1. Y4P2Te (R-3m): ML-r2SCAN+rVV10 RMS Fermi velocity 4.0 ×10⁵ m/s
2. Al2 Fe3 Ga3 Th1 Y2 (P6/mmm): ML-r2SCAN RMS Fermi velocity 2.3 ×10⁵ m/s
3. In9 Ni2 S6 (P-62m): ML-r2SCAN RMS Fermi velocity 3.7 ×10⁵ m/s
4. Au1 La3 Sn3 (C2/m): ML-r2SCAN RMS Fermi velocity 2.4 ×10⁵ m/s
5. Au2 Sc1 (P6/mmm): ML-r2SCAN RMS Fermi velocity 6.6 ×10⁵ m/s
6. Cu4 Sn1 Zn1 (C2/m): ML-r2SCAN RMS Fermi velocity 10 ×10⁵ m/s
7. Ba12Y8Al3Ga (P-3m1): ML-r2SCAN RMS Fermi velocity 1.8 ×10⁵ m/s
8. Cu4 Ga1 Mg2 Sn1 (P4/mmm): ML-r2SCAN RMS Fermi velocity 11 ×10⁵ m/s
9. Ba2Mn3Si5 (P4/mnc): ML-r2SCAN RMS Fermi velocity 2.6 ×10⁵ m/s
10. Ca1 Ga1 Pd3 (P4mm): ML-r2SCAN RMS Fermi velocity 6.9 ×10⁵ m/s
11. Y2Pd3Ni5 (P63/mmc): ML-r2SCAN RMS Fermi velocity 2.8 ×10⁵ m/s
12. O16 Sr1 V4 Y3 (P-4m2): ML-r2SCAN RMS Fermi velocity 1.0 ×10⁵ m/s
13. In1 Mg8 Pd4 Ta3 (I-4m2): ML-r2SCAN RMS Fermi velocity 3.5 ×10⁵ m/s
14. O4 P1 Ru1 (I4_1md): ML-r2SCAN RMS Fermi velocity 1.3 ×10⁵ m/s
15. Hf1 Ni5 Sc4 (P4/mmm): ML-r2SCAN RMS Fermi velocity 5.2 ×10⁵ m/s
16. Ag1 Co1 Ga2 Rh4 (P4/mmm): ML-r2SCAN RMS Fermi velocity 4.7 ×10⁵ m/s